| formula | symmetry | system | method | remark | result |
|---|---|---|---|---|---|
| VCoSi/ZnSe (110) stack | - | - | ML-r²SCAN | - | energy per unit interface area 1.87 J/m² |
| amorphous Nb<sub>24.8</sub>Ba<sub>6.6</sub>O<sub>68.6</sub> | - | - | ML-r2SCAN with HSE06's shift | a learned potential made the glass; this method failed a lab check | estimated optical band gap (Tauc) 4.34 eV |
| K2Ba5F12 | R-3m | (10-17) surface, from the bulk band edges | ML-HSE | - | valence band maximum below the vacuum level 7.72 eV |
| NaLaS<sub>2</sub> | C2/m | germanium substituting for sulfur (Ge<sub>S</sub>), in the growth that favours it most | ML-r2SCAN with HSE06 band edges | further charges may be stable | formation energy with the Fermi level at midgap 2.16 eV |
| KReO<sub>4</sub> | R-3m | - | ML-r²SCAN | - | high-frequency dielectric constant ε<sub>∞</sub> (r2SCAN) 2.54 |
| RbBr (110)/NaI (100) interface | - | - | ML-r2SCAN+rVV10 | this method failed a lab check | interfacial work of separation 0.23 J/m² |
| NaLa4CuO8 | Cmmm | (221) surface, from the bulk band edges | ML-r²SCAN | - | valence band maximum below the vacuum level 5.40 eV |
| Mg<sub>3</sub>CdSe<sub>2</sub>S<sub>2</sub> | C2 | - | ML-r²SCAN | - | shear elastic modulus 18.8 GPa |